Machine-learning estimates, not calculations

## ferroelectric orthorhombic HfO2, tantalum substituting for hafnium next to lithium at an interstitial site
ML-HSE06 results
binding energy (positive if they attract) (Ta_Hf(-3) + Li_i(+1) → Ta_Hf–Li_i(-2)): 1.22 eV

## α-Al2O3 in R-3c, La on Al's site next to interstitial Cl
ML-estimated HSE06 results
binding energy (positive if they attract) (La_Al(0) + Cl_i(0) → La_Al–Cl_i(0)): 0.6 eV

## α-quartz SiO2 in P3_221, boron substituting for silicon next to copper substituting for silicon
estimated HSE06 results
binding energy (positive if they attract) (B_Si(-1) + Cu_Si(-2) → B_Si–Cu_Si(-3)): -0.99 eV

## 4H-SiC in P63mc, Ge on C's site next to interstitial Cr
ML-predicted HSE06 results
binding energy (positive if they attract) (Ge_C(0) + Cr_i(+1) → Ge_C–Cr_i(+1)): 0.29 eV

## hafnon (HfSiO4), cadmium substituting for silicon next to gallium substituting for hafnium
ML-predicted HSE06 results
remark: shallow levels aren't counted
transition level above valence band (+1/0): 0.47 eV

## molybdenite (MoS2) in P6_3/mmc, copper substituting for molybdenum next to fluorine substituting for sulfur
ML-estimated HSE06 results
binding energy (positive if they attract) (Cu_Mo(-2) + F_S(0) → Cu_Mo–F_S(-2)): 1.61 eV

## GaSb, rhenium substituting for gallium next to lithium at an interstitial site
ML-predicted HSE06 results
binding energy (positive if they attract) (Re_Ga(+1) + Li_i(+1) → Re_Ga–Li_i(+2)): -0.1 eV

## 2H-WSe2, niobium substituting for tungsten next to titanium substituting for tungsten
ML-HSE06 results
binding energy (positive if they attract) (Fermi level at the conduction band's bottom): -1.05 eV

## argutite (GeO2), lutetium substituting for germanium next to tin substituting for germanium
ML-estimated HSE06 results
binding energy (positive if they attract) (Fermi level at mid-gap): -0.06 eV

## InGaZnO4 in P2/m, Ti on In's site next to a vacancy of O, an ordered alloy
ML-predicted HSE06 results
binding energy (positive if they attract) (Fermi level at mid-gap): -0.42 eV

## zinc-blende GaAs in F-43m, Ag on Ga's site next to interstitial As
surrogate HSE06 results
binding energy (positive if they attract) (Ag_Ga(-1) + As_i(+1) → Ag_Ga–As_i(0)): 1.22 eV

## SiGe in F-43m, Fe migration by the interstitial mechanism, ordered zinc-blende, charge +2
ML-r2SCAN results
migration barrier: 0.65 eV

## CdTe, zinc substituting for cadmium next to manganese at an interstitial site
estimated HSE06 results
binding energy (positive if they attract) (Zn_Cd(0) + Mn_i(0) → Zn_Cd–Mn_i(0)): 0.12 eV

## HfZrO4 in Pc, La on Hf's site next to a vacancy of Hf, an ordered alloy
ML-estimated HSE06 results
remark: shallow levels aren't counted
transition level above valence band (-3/-5): 2.25 eV

## ZnO, tin substituting for zinc next to iron at an interstitial site
ML-predicted HSE06 results
remark: shallow levels aren't counted
transition level above valence band (+2/+1): 2.02 eV

## Si, manganese at an interstitial site next to sodium at an interstitial site
estimated HSE06 results
binding energy (positive if they attract) (Fermi level at the conduction band's bottom): 0.35 eV

## ZnSe, C_i migration, q = 0
estimated r2SCAN results
migration barrier: 1.06 eV

## rhombohedral AlLaO3, lanthanum-on-oxygen antisite next to titanium substituting for aluminum
ML-predicted HSE06 results
remark: shallow levels aren't counted
transition level above valence band (+1/0): 3.93 eV

## bixbyite In2O3 in Ia-3, germanium substituting for indium next to sulfur substituting for oxygen
ML-HSE06 results
binding energy (positive if they attract) (Fermi level at the host's own trapped hole's level): -1.13 eV

## C in Fd-3m, Mn on C's site next to interstitial Cu
estimated HSE06 results
remark: shallow levels aren't counted
transition level below conduction band (0/-1): 0.71 eV

## cubic Y2O3 in Ia-3, Cl on O's site next to N on O's site
ML-predicted HSE06 results
remark: shallow levels aren't counted
transition level above valence band (-1/-2): 5.55 eV

## beta-Ga2O3, silver substituting for gallium next to molybdenum substituting for gallium
ML-HSE06 results
remark: shallow levels aren't counted
transition level below conduction band (-1/-2): 0.22 eV

## InP, Cr_i migration, q = +2
ML-predicted r2SCAN results
migration barrier: 0.98 eV

## MgO, carbon substituting for oxygen next to nitrogen substituting for oxygen
ML-predicted HSE06 results
remark: shallow levels aren't counted
transition level above valence band (-1/-2): 4.53 eV

## 2H-WS2 in P63/mmc, Ti on W's site next to Ti on W's site
surrogate HSE06 results
remark: shallow levels aren't counted
transition level above valence band (-2/-3): 1.37 eV

## Si2N2O in Cmc2_1, titanium substituting for silicon next to titanium substituting for silicon
estimated HSE06 results
remark: shallow levels aren't counted
transition level above valence band (-1/-2): 5.17 eV

## monoclinic ZrO2, vacancy-mediated zinc diffusion on the zirconium sublattice, q = -6
ML-estimated HSE06 results
migration barrier: 2.16 eV

## beta-Si3N4, cadmium substituting for silicon next to titanium substituting for silicon
ML-estimated HSE06 results
binding energy (positive if they attract) (Cd_Si(-2) + Ti_Si(0) → Cd_Si–Ti_Si(-2)): 0.26 eV

## wurtzite GaN in P63mc, Si on Ga's site next to interstitial Cr
estimated HSE06 results
binding energy (positive if they attract) (Si_Ga(+1) + Cr_i(+3) → Si_Ga–Cr_i(+4)): -1.49 eV

## hexagonal BN, chlorine substituting for nitrogen next to iron at an interstitial site
ML-estimated HSE06 results
binding energy (positive if they attract) (between neutral defects): 2.2 eV

## rhombohedral TaLiO3, Au_i migration, q = +2
ML-estimated r2SCAN results
migration barrier: 1.61 eV

## wurtzite BeO, In_i migration, q = +3
surrogate r2SCAN results
migration barrier: 1.89 eV